# A fitted model's guesses for materials that may not exist (not simulated directly)

| Crystal | Functional | Remark | WF_eff [eV] |
|---|---|---|---|
| TcCd on amorphous HfO2 | ML-DFT-r2SCAN | a learned potential made the glass; this method failed a lab check | 3.80 |
| Ca3Hf on amorphous ZrO2 | ML-DFT-r2SCAN | a learned potential made the glass; this method failed a lab check | 3.55 |
| largely disordered Au3Ca on amorphous HfO2 | ML-DFT-r2SCAN | a learned potential made the glass; this method failed a lab check | 3.94 |
| HfO₂ with a Mn₃Pb metal gate | ML-DFT-r2SCAN | a learned potential made the glass; this method failed a lab check | 4.21 |
| HfSiO₄ with a crystalline V metal gate | ML-DFT-r2SCAN | a learned potential made the glass; this method failed a lab check | 4.06 |
| SiO₂ with a crystalline NbTiC₂ metal gate | ML-DFT-r2SCAN | a learned potential made the glass; this method failed a lab check | 4.04 |
| Al₂O₃ with an AlTl metal gate | ML-DFT-r2SCAN | a learned potential made the glass; this method failed a lab check | 3.64 |
| HfO₂ with a Co₃Hf metal gate | ML-DFT-r2SCAN | a learned potential made the glass; this method failed a lab check | 3.89 |
| Ti3Cd on amorphous ZrO2 | ML-DFT-r2SCAN | a learned potential made the glass; this method failed a lab check | 3.73 |
| SiO₂ with a PtMn metal gate | ML-DFT-r2SCAN | a learned potential made the glass; this method failed a lab check | 4.62 |
| ZrO₂ with a largely disordered LuW metal gate | ML-DFT-r2SCAN | a learned potential made the glass; this method failed a lab check | 3.54 |
| HfO₂ with a crystalline MoN metal gate, with 4.5 interfacial O atoms per nm² | ML-DFT-r2SCAN | a learned potential made the glass; this method failed a lab check | 5.09 |
| HfO₂ with a LaTa metal gate | ML-DFT-r2SCAN | a learned potential made the glass; this method failed a lab check | 3.30 |
| HfO₂ with an AlSn metal gate, with 4.5 interfacial O atoms per nm² | ML-DFT-r2SCAN | a learned potential made the glass; this method failed a lab check | 3.73 |
| ZrO₂ with a BaCu metal gate, with 7 interfacial O atoms per nm² | ML-DFT-r2SCAN | a learned potential made the glass; this method failed a lab check | 3.63 |
| Al₂O₃ with a Tl₃Re metal gate | ML-DFT-r2SCAN | a learned potential made the glass; this method failed a lab check | 3.82 |
| HfSiO₄ with a largely disordered NiZr metal gate | ML-DFT-r2SCAN | a learned potential made the glass; this method failed a lab check | 3.91 |
| HfO₂ with a largely disordered PbPd metal gate, with 2 interfacial O atoms per nm² | ML-DFT-r2SCAN | a learned potential made the glass; this method failed a lab check | 4.97 |
| HfO₂ with a crystalline Ti₃AlC₄ metal gate | ML-DFT-r2SCAN | a learned potential made the glass; this method failed a lab check | 3.52 |
| ZrO₂ with a Zr₃Be metal gate, with 7 interfacial O atoms per nm² | ML-DFT-r2SCAN | a learned potential made the glass; this method failed a lab check | 3.60 |
| largely disordered CdPt on amorphous Al2O3 with 4.5 O/nm² between them | ML-DFT-r2SCAN | a learned potential made the glass; this method failed a lab check | 5.63 |
| NbNi on amorphous Al2O3 with 4.5 O/nm² between them | ML-DFT-r2SCAN | a learned potential made the glass; this method failed a lab check | 4.42 |
| SiO₂ with a Ni₃Ti metal gate | ML-DFT-r2SCAN | a learned potential made the glass; this method failed a lab check | 4.19 |
| largely disordered IrLu on amorphous Al2O3 with 7 O/nm² between them | ML-DFT-r2SCAN | a learned potential made the glass; this method failed a lab check | 3.88 |
| ZrO₂ with a crystalline Ta₃W metal gate | ML-DFT-r2SCAN | a learned potential made the glass; this method failed a lab check | 3.72 |
| crystalline Re3Ti on amorphous HfO2 | ML-DFT-r2SCAN | a learned potential made the glass; this method failed a lab check | 4.13 |
| HfSiO₄ with a largely disordered BaAl metal gate | ML-DFT-r2SCAN | a learned potential made the glass; this method failed a lab check | 3.55 |
| Al₂O₃ with a crystalline MoNbN₂ metal gate | ML-DFT-r2SCAN | a learned potential made the glass; this method failed a lab check | 3.57 |
| HfO₂ with a largely disordered Tl metal gate | ML-DFT-r2SCAN | a learned potential made the glass; this method failed a lab check | 3.89 |
| crystalline NbC on amorphous Al2O3 | ML-DFT-r2SCAN | a learned potential made the glass; this method failed a lab check | 4.03 |
| SiO₂ with a crystalline Zr₃Hf metal gate | ML-DFT-r2SCAN | a learned potential made the glass; this method failed a lab check | 3.63 |
| ZrO₂ with a crystalline ZrTa metal gate | ML-DFT-r2SCAN | a learned potential made the glass; this method failed a lab check | 3.66 |